Estimated by a model fitted to DFT

compound; method; work of separation [J/m^2]
Fm-3m ThP(100) on I4/m Ta4N5(100); estimated r2SCAN+rVV10; 1.95
δ-NbN(100)/fcc Ag(110); estimated r2SCAN+rVV10; 1.46